{"formula": "Ba2GaMoO6", "sg": "I4/mmm", "xc": "ML-HSE", "electronic permittivity": 4.84}
{"formula": "Mg3SnSe4", "sg": "I-42m", "xc": "ML-r2SCAN+rVV10", "bulk modulus [GPa]": 43.8}
{"formula": "cubic RbF(100) on tetragonal BaO2(001)", "xc": "ML-r2SCAN+rVV10 with HSE06 band edges", "valence offset (film less substrate) [eV]": -2.74}
{"formula": "metallic rhodium", "case": "dilute-limit Ge incorporation", "xc": "ML-r²SCAN", "heat of solution from its element [eV]": -0.80}
{"formula": "zinc monoarsenide", "sg": "Pbca", "case": "point defect Sn_{As}, growth conditions giving the lowest defect formation energy", "xc": "ML-r2SCAN with HSE06 band edges", "remark": "further charges may be stable", "formation energy with Fermi level in mid gap [eV]": 1.08}
{"formula": "VTe2/single-layer MoSi2N4 contact", "xc": "ML-r2SCAN+rVV10", "unrelaxed work of separation [J/m²]": 0.29}
{"formula": "NiAl(110)/single-layer HfS2 contact", "xc": "ML-r2SCAN+rVV10 with HSE06 band edges", "remark": "this method failed a lab check", "electron barrier [eV]": 0.31}
{"formula": "Ce2BiCuS5", "sg": "Pnma", "xc": "ML-r²SCAN", "electronic permittivity": 10.0}
{"formula": "tetragonal Hf3Si2(110) contact on hexagonal MoTe2(0001)", "xc": "ML-r2SCAN+rVV10 with HSE06 band edges", "remark": "this method failed a lab check", "electron barrier [eV]": 0.42}
{"formula": "HfNi on amorphous ZrO2, with 7 O/nm² at the interface", "xc": "ML-r²SCAN", "remark": "a learned potential made the glass", "unrelaxed work of separation [J/m²]": 4.03}
{"formula": "Rh2GeAs", "sg": "Pmc21", "xc": "ML-r²SCAN", "shear modulus [GPa]": 82}
{"formula": "AuAl2/CdSe(10-10) contact", "xc": "ML-r²SCAN", "interface energy [J/m²]": 0.58}